{"compound": "PtCoO2/GaSb(001) metal-semiconductor junction", "method": "ML-r2SCAN", "interfacial energy σ [J m⁻²]": -2.17}
{"compound": "ScCu2Ga/Si(111) metal-semiconductor junction", "method": "ML-r2SCAN", "interfacial energy σ [J m⁻²]": 0.16}
{"compound": "Nb3Sn/ZnS(110) metal-semiconductor junction", "method": "ML-r2SCAN", "interfacial energy σ [J m⁻²]": 0.62}
{"compound": "TiNi/AlGaN2(000-1) metal-semiconductor junction", "method": "ML-r2SCAN", "interfacial energy σ [J m⁻²]": -0.76}
{"compound": "ZrIr3/Si(110) metal-semiconductor junction, with interfacial Li", "method": "ML-r2SCAN", "interfacial energy σ [J m⁻²]": -0.44}
{"compound": "IrSn/InAs(001) metal-semiconductor junction", "method": "ML-r2SCAN", "interfacial energy σ [J m⁻²]": 0.77}
{"compound": "Zr2Si/Ga2AsP(001) metal-semiconductor junction", "method": "ML-r2SCAN", "interfacial energy σ [J m⁻²]": 0.09}
{"compound": "Re2P/AlGaN2(000-1) metal-semiconductor junction", "method": "ML-r2SCAN", "interfacial energy σ [J m⁻²]": 2.19}
{"compound": "Li/Ga2AsP(110) metal-semiconductor junction", "method": "ML-r2SCAN", "interfacial energy σ [J m⁻²]": -2.71}
{"compound": "HfGe2 on CdTe(001)", "method": "ML-r2SCAN", "interfacial energy σ [J m⁻²]": 0.29}
{"compound": "NbCr2/BeTe(001) metal-semiconductor junction", "method": "ML-r2SCAN", "interfacial energy σ [J m⁻²]": 1.20}
{"compound": "ScCu2Ga/InGaP2(001) metal-semiconductor junction", "method": "ML-r2SCAN", "interfacial energy σ [J m⁻²]": -0.22}